Estimated by a model fitted to DFT

Crystal, Space group, Case, Theory, Remark, Result
ordered ferroelectric HfZrO4, "Pc, No. 7", "manganese interstitial migration, +1 charge state", estimated HSE06, -, migration barrier 2.08 eV
monoclinic HfO2, "P2_1/c, No. 14", hafnium-silicon pair (Hf_i–Si_Hf), estimated HSE06, -, binding energy (positive if they attract) (Si_Hf(-1) + Hf_i(0) → Si_Hf–Hf_i(-1)) 2.65 eV
4H-SiC, P63mc, Al on C's site next to O on C's site, ML-predicted HSE06, shallow levels aren't counted, transition level above valence band (+2/+1) 0.47 eV
GeO2, P42/mnm, "S migration by the interstitial mechanism, rutile, charge +2", ML-predicted HSE06, -, migration barrier 1.57 eV